Machine-learning estimates, not calculations

* Pmn21 Cu3PSe4(010) on I4/mmm Tb2O2Te(101): ML-estimated r2SCAN+rVV10 work of separation 0.67 J/m²
* ZrB2 (10-11) [P6/mmm] on top of AlP (110) [F-43m]: ML-estimated r2SCAN+rVV10 (remark: this method failed a lab check: work of separation) work of separation 1.89 J/m²
* P63/mcm Hf5Al3N(10-10) on Pm-3m ScAl3(100): ML-estimated r2SCAN+rVV10 work of separation 2.82 J/m²
* Fm-3m LaSe(100) on P3121 BeF2(10-11): ML-estimated r2SCAN+rVV10 (remark: this method failed a lab check: work of separation) work of separation 0.96 J/m²
* Co (0001) [P6_3/mmc] on top of Y4C5 (100) [Pbam]: ML-estimated r2SCAN+rVV10 work of separation 2.06 J/m²
* Ti2GaN (0001) [P6_3/mmc] on top of ZnSnO3 (11-20) [R3c]: ML-estimated r2SCAN+rVV10 (remark: this method failed a lab check: work of separation) work of separation 4.86 J/m²
* InTaO4 (010) with a Bi (0001) overlayer: ML-estimated r2SCAN+rVV10 (remark: this method failed a lab check: a work of adhesion's change between two substrates) work of separation 0.49 J/m²
* Cu3Au (100) [Pm-3m] on top of ZrRu (100) [Pm-3m]: ML-estimated r2SCAN+rVV10 work of separation 3.73 J/m²
* R-3m Sb(0001) on P-3m1 Ta2C(01-11): ML-estimated r2SCAN+rVV10 work of separation 1.42 J/m²
* VB2 (10-11) [P6/mmm] on top of NbB2 (11-20) [P6/mmm]: ML-estimated r2SCAN+rVV10 work of separation 3.55 J/m²
* MgPd (110) [Pm-3m] on top of Al (100) [Fm-3m]: ML-estimated r2SCAN+rVV10 work of separation 2.51 J/m²
* Si (100) [Fd-3m] on top of Ca2PI (10-14) [R-3m]: ML-estimated r2SCAN+rVV10 work of separation 1.09 J/m²